ML-DFT-r2SCAN predicts that a neutral zirconium monovacancy (V_Zr) in Zr₃Ni₃Sn₄ (space group I4̄3d) (Zr-rich chemical potentials) has an E_form of 2.95 eV.

ML-r2SCAN with HSE06's shift gives amorphous Nb₂₁.₂Ti₈.₆O₇₀.₂ (remark: a learned potential made the glass; this method failed a lab check) an estimated Tauc gap of 4.11 eV.

ML-r2SCAN+rVV10 predicts that a (0001)-oriented BaCd₂As₆O₁₈ surface (space group R3̄m) has a valence band maximum below the vacuum level of 5.93 eV.

ML-DFT-HSE06 predicts that BaAg₂SnSeS₃ (space group P1) has an estimated band gap of 1.20 eV.

ML-DFT-r2SCAN gives a-SiO₂/(Sc,Lu)Ox/a-HfO₂ (Sc:Lu = 75:25 in the interlayer) (remark: a learned potential made the glass; this method failed a lab check; the HfO2 is largely crystalline) a threshold voltage shift ΔVth of -0.145 V.

ML-HSE06+SOC gives AlP/AlAs0.25P0.5Sb0.25 on GaAs0.75P0.25(001) (remark: this method failed a lab check) a conduction band offset Ec(AlAs₀.₂₅P₀.₅Sb₀.₂₅) − Ec(AlP) of 0.24 eV.

ML-HSE06+SOC predicts that the junction between AlAs₀.₅Sb₀.₅ and AlAs₀.₂₅Sb₀.₇₅, pseudomorphic on InP(001) (remark: this method failed a lab check) has a conduction band offset Ec(AlAs₀.₂₅Sb₀.₇₅) − Ec(AlAs₀.₅Sb₀.₅) of 0.01 eV.

ML-r2SCAN+rVV10 predicts that amorphous Si₁₉Al₁₁.₄Ta₄.₁O₆₅.₅ (remark: a learned potential made the glass) has a formation energy per atom of -3.01 eV atom⁻¹.

ML-DFT-r2SCAN predicts that a (101̄1)-oriented Nd₅Co₁₉B₆ surface (space group P6/mmm) has a surface energy of 2.02 J/m^2.

ML-r2SCAN+rVV10 predicts that C3H5N5 (space group P-3c1) has a hole effective mass of 6.8 mₑ.

ML-r2SCAN with HSE06 band edges predicts that a ScZn contact to gallium nitride (0001) (remark: this method failed a lab check) has an Ec − EF at the interface of 0.73 eV.

ML-DFT-r2SCAN predicts that Ga₂BiSb (space group I4̄2d) has an estimated band gap of 0.00 eV.

ML-r2SCAN with HSE06's shift gives amorphous Zr42La34Fe24 oxide (remark: a learned potential made the glass; this method failed a lab check) an estimated Tauc gap of 4.48 eV.

ML-DFT-r2SCAN predicts that CaPbCdO₂Cl₂ (space group Cm) has a conduction-band effective mass of 0.84 mₑ.

ML-r2SCAN with HSE06 band edges gives a Pt₃Pb contact to AlGaAs₂ (110) (remark: this method failed a lab check) an Ec − EF at the interface of 0.98 eV.

ML-DFT-r2SCAN gives amorphous SiO2/HfO2 with an oxide layer of 50% Ce and 50% Tm (remark: a learned potential made the glass; this method failed a lab check; the HfO2 is largely crystalline) a threshold voltage shift ΔVth of -0.381 V.

ML-r2SCAN and HSE06 gives Nd3In6GaNiS13 (space group F222) a static dielectric constant ε0 of 19.6.

ML-DFT-r2SCAN gives a (100)-oriented SrCuOMo surface (space group P2₁) a surface energy of 0.80 J/m^2.

ML-r2SCAN+rVV10 predicts that Na3Ag2Br5 (space group I4/mmm) has a hole effective mass of 0.88 mₑ.

ML-DFT-r2SCAN predicts that Sr5Ca (space group Amm2) has a heat of formation of 0.03 eV atom⁻¹.

ML-DFT-r2SCAN gives SrAgZnO₃ (space group P1) a heat of formation of -1.59 eV atom⁻¹.

ML-DFT-r2SCAN gives Li₃Ta₃Nb₄O₁₉ (space group P1̄) a conduction-band effective mass of 1.81 mₑ.

ML-r2SCAN with HSE06 band edges gives a ZrNi₂Ga contact to aluminum nitride (101̄0) (remark: this method failed a lab check) an Ec − EF at the interface of 2.62 eV.

ML-r2SCAN+rVV10 gives silver (110) on barium iodide (100) (remark: this method failed a lab check) a work of separation of 0.47 J/m^2.